Al0.6875Ga0.3125P/Al0.5Ga0.5P on GaAs0.625P0.375(110)
functional: ML-HSE06 with spin–orbit coupling
remark: this method failed a lab check
electron barrier from the first layer into the second: 0.10 eV

Zn0.9375Cd0.0625S0.125Te0.875/InAs0.25P0.75 on In0.625Ga0.375As(001)
functional: ML-HSE06 with spin–orbit coupling
remark: this method failed a lab check
electron barrier from the first layer into the second: -1.00 eV

Zn₀.₃₁₂₅Cd₀.₆₈₇₅S₀.₆₈₇₅Te₀.₃₁₂₅/AlSb heterojunction grown on InP(001)
functional: ML-HSE06 with spin–orbit coupling
remark: this method failed a lab check
electron barrier from the first layer into the second: 0.76 eV

In₀.₄₃₇₅Al₀.₅₆₂₅Sb₀.₆₂₅P₀.₃₇₅/AlₓGa₁₋ₓP (x = 0.5625) heterojunction grown on AlAs(001)
functional: ML-HSE06 with spin–orbit coupling
remark: this method failed a lab check
electron barrier from the first layer into the second: -0.13 eV

Si₁₋ₓGeₓ (x = 0.9375)/Ge heterojunction grown on GaAs(110)
functional: ML-HSE06 with spin–orbit coupling
remark: this method failed a lab check
electron barrier from the first layer into the second: 0.01 eV

HgₓZn₁₋ₓTe (x = 0.6875)/MgSe₁₋ₓTeₓ (x = 0.6875) heterojunction grown on GaSb(110)
functional: ML-HSE06 with spin–orbit coupling
remark: this method failed a lab check
electron barrier from the first layer into the second: 1.27 eV

In₀.₆₈₇₅Ga₀.₃₁₂₅As₀.₇₅Sb₀.₂₅/GaSb heterojunction grown on AlSb(001)
functional: ML-HSE06 with spin–orbit coupling
remark: this method failed a lab check
electron barrier from the first layer into the second: 0.75 eV

In₀.₂₅Ga₀.₇₅As₀.₇₅N₀.₂₅/Al₀.₆₂₅Ga₀.₃₇₅As₀.₁₂₅Sb₀.₈₇₅ heterojunction grown on InP(001)
functional: ML-HSE06 with spin–orbit coupling
remark: this method failed a lab check
electron barrier from the first layer into the second: 0.85 eV

GaSb/In0.0625Al0.9375As0.625Sb0.375 on In0.25Al0.75As(001)
functional: ML-HSE06 with spin–orbit coupling
remark: this method failed a lab check
electron barrier from the first layer into the second: -0.08 eV

InₓAl₁₋ₓAs (x = 0.75)/In₀.₆₈₇₅Al₀.₃₁₂₅As₀.₆₂₅P₀.₃₇₅ heterojunction grown on GaSb(110)
functional: ML-HSE06 with spin–orbit coupling
remark: this method failed a lab check
electron barrier from the first layer into the second: 0.13 eV

In₀.₃₁₂₅Ga₀.₆₈₇₅As₀.₄₃₇₅P₀.₅₆₂₅/AlₓGa₁₋ₓSb (x = 0.375) heterojunction grown on InP(001)
functional: ML-HSE06 with spin–orbit coupling
remark: this method failed a lab check
electron barrier from the first layer into the second: 0.58 eV

GaAs₁₋ₓPₓ (x = 0.125)/Al₀.₁₈₇₅Ga₀.₈₁₂₅As₀.₈₇₅P₀.₁₂₅ heterojunction grown on InP(001)
functional: ML-HSE06 with spin–orbit coupling
remark: this method failed a lab check
electron barrier from the first layer into the second: 0.15 eV

GaAs/Ge₁₋ₓSnₓ (x = 0.09375) heterojunction grown on AlAs₀.₇₅Sb₀.₂₅(001)
functional: ML-HSE06 with spin–orbit coupling
remark: this method failed a lab check
electron barrier from the first layer into the second: -0.12 eV

In₀.₂₅Ga₀.₇₅As₀.₁₈₇₅P₀.₈₁₂₅/GaAs heterojunction grown on GaAs(110)
functional: ML-HSE06 with spin–orbit coupling
remark: this method failed a lab check
electron barrier from the first layer into the second: -0.17 eV

AlAs0.375P0.625/In0.25Ga0.75As0.6875P0.3125 on InP(001)
functional: ML-HSE06 with spin–orbit coupling
remark: this method failed a lab check
electron barrier from the first layer into the second: -0.12 eV

GaAs/AlAs0.25P0.75 on AlAs(110)
functional: ML-HSE06 with spin–orbit coupling
remark: this method failed a lab check
electron barrier from the first layer into the second: -0.12 eV

GaP/InₓGa₁₋ₓP (x = 0.75) heterojunction grown on GaAs(001)
functional: ML-HSE06 with spin–orbit coupling
remark: this method failed a lab check
electron barrier from the first layer into the second: -0.08 eV

InAs0.125P0.875/GaP0.75Sb0.25 on In0.75Ga0.25P(001)
functional: ML-HSE06 with spin–orbit coupling
remark: this method failed a lab check
electron barrier from the first layer into the second: 0.36 eV

Al₀.₄₃₇₅Ga₀.₅₆₂₅As₀.₆₂₅P₀.₃₇₅/In₀.₂₅Ga₀.₇₅As₀.₂₅P₀.₇₅ heterojunction grown on In₀.₂₅Ga₀.₇₅As(001)
functional: ML-HSE06 with spin–orbit coupling
remark: this method failed a lab check
electron barrier from the first layer into the second: -0.08 eV

InₓGa₁₋ₓAs (x = 0.25)/InAs heterojunction grown on GaAs(001)
functional: ML-HSE06 with spin–orbit coupling
remark: this method failed a lab check
electron barrier from the first layer into the second: -0.36 eV

GaAs₁₋ₓSbₓ (x = 0.0625)/In₀.₀₆₂₅Al₀.₅₆₂₅Ga₀.₃₇₅As₀.₇₅P₀.₂₅ heterojunction grown on Ge(110)
functional: ML-HSE06 with spin–orbit coupling
remark: this method failed a lab check
electron barrier from the first layer into the second: 0.28 eV

AlₓGa₁₋ₓN (x = 0.5625)/CdₓZn₁₋ₓO (x = 0.1875) heterojunction grown on Cd₀.₁₈₇₅Zn₀.₈₁₂₅O(0001)
functional: ML-HSE06 with spin–orbit coupling
remark: this method failed a lab check
electron barrier from the first layer into the second: -1.28 eV

AlₓGa₁₋ₓAs (x = 0.1875)/GaAs₁₋ₓPₓ (x = 0.375) heterojunction grown on GaAs(001)
functional: ML-HSE06 with spin–orbit coupling
remark: this method failed a lab check
electron barrier from the first layer into the second: 0.09 eV

GaAs0.625Sb0.375/ZnSe0.8125Te0.1875 on Ge(110)
functional: ML-HSE06 with spin–orbit coupling
remark: this method failed a lab check
electron barrier from the first layer into the second: 0.07 eV

Al₀.₀₆₂₅Ga₀.₉₃₇₅As₀.₇₅P₀.₂₅/In₀.₄₃₇₅Al₀.₅₆₂₅As₀.₅P₀.₅ heterojunction grown on In₀.₁₂₅Ga₀.₈₇₅As(001)
functional: ML-HSE06 with spin–orbit coupling
remark: this method failed a lab check
electron barrier from the first layer into the second: 0.15 eV

Ge0.875Sn0.125/Al0.875Ga0.125As on InSb(110)
functional: ML-HSE06 with spin–orbit coupling
remark: this method failed a lab check
electron barrier from the first layer into the second: 0.81 eV

AlₓGa₁₋ₓAs (x = 0.5)/AlₓGa₁₋ₓAs (x = 0.25) heterojunction grown on Ge(110)
functional: ML-HSE06 with spin–orbit coupling
remark: this method failed a lab check
electron barrier from the first layer into the second: -0.18 eV

GaAs₁₋ₓSbₓ (x = 0.3125)/In₀.₃₁₂₅Al₀.₆₈₇₅As₀.₃₁₂₅P₀.₆₈₇₅ heterojunction grown on InP(001)
functional: ML-HSE06 with spin–orbit coupling
remark: this method failed a lab check
electron barrier from the first layer into the second: 0.26 eV

AlₓGa₁₋ₓP (x = 0.1875)/AlP heterojunction grown on GaAs₀.₃₁₂₅Sb₀.₆₈₇₅(001)
functional: ML-HSE06 with spin–orbit coupling
remark: this method failed a lab check
electron barrier from the first layer into the second: -0.06 eV

InₓGa₁₋ₓSb (x = 0.125)/InAs heterojunction grown on GaSb(110)
functional: ML-HSE06 with spin–orbit coupling
remark: this method failed a lab check
electron barrier from the first layer into the second: -0.88 eV

AlₓGa₁₋ₓSb (x = 0.625)/GaSb heterojunction grown on In₀.₈₇₅Al₀.₁₂₅As(110)
functional: ML-HSE06 with spin–orbit coupling
remark: this method failed a lab check
electron barrier from the first layer into the second: -0.18 eV

In₀.₁₂₅Al₀.₈₁₂₅Ga₀.₀₆₂₅As/In₀.₄₃₇₅Al₀.₃₇₅Ga₀.₁₈₇₅As₀.₇₅Sb₀.₂₅ heterojunction grown on InP(001)
functional: ML-HSE06 with spin–orbit coupling
remark: this method failed a lab check
electron barrier from the first layer into the second: -0.27 eV